Surrogate-model predictions

[ML-predicted r²SCAN+rVV10] C49 ZrSi2(021)/cubic Ir(111) interface: work of separation = 4.67 J m-2
[ML-predicted r²SCAN+rVV10] tetragonal Ba3TiS5(001)/hexagonal LaSeF(10-10) interface: work of separation = 0.88 J m-2
[ML-predicted r²SCAN+rVV10] R-3m Bi(0001) on R-3m NaHoS2(0001) (remark: this method failed a lab check: work of separation): work of separation = 0.27 J m-2
[ML-predicted r²SCAN+rVV10] Pa-3 MgSe2(110) on P213 FeSi(110): work of separation = 1.82 J m-2
[ML-predicted r²SCAN+rVV10] D03 LaMg3(100)/antiperovskite Sr3BiN(110) interface (remark: this method failed a lab check: work of separation): work of separation = 0.92 J m-2
[ML-predicted r²SCAN+rVV10] tetragonal InGaP2(100) [zincblende (110)]/rhombohedral SrCN2(11-20) interface: work of separation = 0.8 J m-2
[ML-predicted r²SCAN+rVV10] orthorhombic BaSiO3(001)/tetragonal SrO2(001) interface: work of separation = 0.55 J m-2
[ML-predicted r²SCAN+rVV10] Cr(110) on VN(001) (rock salt structure) (remark: this method has passed no lab check, and failed one on pairs that react): work of separation = 3.18 J m-2
[ML-predicted r²SCAN+rVV10] cubic ZrMo2(111)/tetragonal WSi2(001) interface: work of separation = 4.8 J m-2
[ML-predicted r²SCAN+rVV10] rock-salt NdSb(100)/cubic Si(110) interface (remark: this method failed a lab check: work of separation): work of separation = 1.47 J m-2
[ML-predicted r²SCAN+rVV10] monoclinic TaON(100)/cubic K2SnCl6(100) interface: work of separation = 0.46 J m-2
[ML-predicted r²SCAN+rVV10] hexagonal Zr5Si3(10-10)/hexagonal La(0001) interface: work of separation = 2.54 J m-2
[ML-predicted r²SCAN+rVV10] Zr(0001) deposited on Ti-ended Mn5Si3-structured Ti5Si3(10−11) (remark: this method has passed no lab check, and failed one on pairs that react): work of separation = 3.65 J m-2
[ML-predicted r²SCAN+rVV10] P63/mmc MnAs(10-10) on R-3m PdCoO2(01-12): work of separation = 1.44 J m-2
[ML-predicted r²SCAN+rVV10] Ni(111) deposited on rhenium diboride-structured ReB2(11−20) (remark: this method has passed no lab check, and failed one on pairs that react): work of separation = 4.77 J m-2
[ML-predicted r²SCAN+rVV10] hexagonal Pd2Si(10-10)/monoclinic HfO2(10-1) interface (remark: this method failed a lab check: work of separation): work of separation = 1.78 J m-2
[ML-predicted r²SCAN+rVV10] Ag(111) deposited on B-ended aluminium diboride-structured ScB2(0001) (remark: this method has passed no lab check, and failed one on pairs that react): work of separation = 2.86 J m-2
[ML-predicted r²SCAN+rVV10] C15 NdMg2(110)/bcc Li(100) interface: work of separation = 1.29 J m-2
[ML-predicted r²SCAN+rVV10] P63/mmc Zn(0001) on P4/mbm Nb3B2(100): work of separation = 3.05 J m-2
[ML-predicted r²SCAN+rVV10] δ-NbN(100)/monoclinic TaAs2(20-1) interface: work of separation = 1.57 J m-2
[ML-predicted r²SCAN+rVV10] orthorhombic PbBr2(001)/rhombohedral InSe(0001) interface: work of separation = 0.19 J m-2
[ML-predicted r²SCAN+rVV10] MAX-phase Ti2GaN(0001)/cubic Co2MnSi(211) interface: work of separation = 4.71 J m-2
[ML-predicted r²SCAN+rVV10] α-Pt2Si(101)/orthorhombic SiSe2(110) interface (remark: this method failed a lab check: work of separation): work of separation = 0.44 J m-2
[ML-predicted r²SCAN+rVV10] B2 PrMg(110)/C40 TaGe2(10-10) interface: work of separation = 2.65 J m-2
[ML-predicted r²SCAN+rVV10] rhombohedral Ag3AsSe3(11-20)/orthorhombic Zn2SnO4(100) [spinel (110)] interface: work of separation = 0.94 J m-2
[ML-predicted r²SCAN+rVV10] rhombohedral RbDyO2(10-14)/tetragonal Pb2ZrTiO6(110) [perovskite (100)] interface: work of separation = 1.45 J m-2
[ML-predicted r²SCAN+rVV10] rhombohedral RbLaSe2(0001)/ε-GaSe(0001) interface: work of separation = 0.16 J m-2
[ML-predicted r²SCAN+rVV10] cubic GeTe(111)/zircon-type YVO4(100) interface: work of separation = 0.38 J m-2
[ML-predicted r²SCAN+rVV10] hexagonal VP(10-10)/TaN(11-20) (P-62m) interface: work of separation = 1.7 J m-2
[ML-predicted r²SCAN+rVV10] rhombohedral AlF3(10-14)/cubic CuBr(110) interface: work of separation = 0.3 J m-2
[ML-predicted r²SCAN+rVV10] hexagonal Re(0001)/zinc-blende ZnTe(110) interface (remark: this method failed a lab check: work of separation): work of separation = 1.77 J m-2
[ML-predicted r²SCAN+rVV10] fcc Cu(100)/orthorhombic ZnSiN2(010) interface (remark: this method failed a lab check: work of separation): work of separation = 2 J m-2